These calculated values have been blurred a little, so none is exact

At the approximate HSE06 level, a substitutional Y impurity at the La site neighboring a substitutional Hf impurity at the La site in hexagonal lanthanum oxide (space group #164) shows a binding energy of the complex (Hf_La⁻ + Y_La⁰ -> (Hf_La–Y_La)⁻, positive if bound) of 0.11 eV.
According to approximate HSE06, a substitutional Zn impurity at the Ga site neighboring As on the Ga site in zincblende gallium arsenide (space group #216) has an acceptor level (0/-) above Ev of 1.15 eV.
At the approximate HSE06 level, a substitutional Si impurity at the Ge site neighboring a substitutional Sb impurity at the Ge site in tetragonal germanium dioxide shows a binding energy of the complex (Fermi energy at mid-gap, positive if bound) of -0.34 eV.
At the approximate HSE06 level, Si on Al's site next to a vacancy of As in zinc-blende AlAs (space group F-43m) (remark: Si_Al–v_As can rearrange into a lower defect) shows a transition level (2+/0) above Ev of 0.75 eV.
At the approximate HSE06 level, a substitutional Sc impurity at the Zr site neighboring a substitutional Ge impurity at the Zr site in monoclinic zirconia shows a binding energy of the complex (neutral defects, positive if bound) of 0.77 eV.
According to approximate HSE06, Sn on Ga's site next to Sn on Ga's site in wurtzite GaN (space group P63mc) has a double donor level (2+/+) below Ec of -0.02 eV.
At the approximate HSE06 level, H migration by the interstitial mechanism in ZnS (space group F-43m) (zinc-blende, charge +1) shows a three-dimensional migration energy of 0.75 eV.
According to approximate HSE06, an O vacancy defect neighboring a substitutional P impurity at the Si site in zircon-type ZrSiO₄ has a binding energy of the complex (P_Si⁺ + v_O⁻ -> (P_Si–v_O)⁰, positive if bound) of 1.62 eV.
At the approximate HSE06 level, Cl on C's site next to P on Si's site in 4H-SiC (space group P63mc) shows a binding energy of the complex (Cl_C²⁺ + P_Si⁺ -> (Cl_C–P_Si)³⁺, positive if bound) of -0.88 eV.
At the approximate r²SCAN level, Au migration by the interstitial mechanism in SrTiO3 (space group I4/mcm) (tetragonal, charge +1) shows a three-dimensional migration energy of 1.92 eV.
According to approximate HSE06, a substitutional Sc impurity at the Hf site neighboring a substitutional Sc impurity at the Hf site in monoclinic hafnium oxide (space group #14) (remark: the host may rearrange around Sc_Hf–Sc_Hf(+1)) has a donor level (+/0) above Ev of 0.13 eV.
According to approximate r²SCAN, As diffusing interstitially in rhombohedral lanthanum aluminate (space group #167) (3+ charge state) (remark: At the highest saddle the closed shell isn't the lowest electronic state) has a three-dimensional migration energy of 1.31 eV.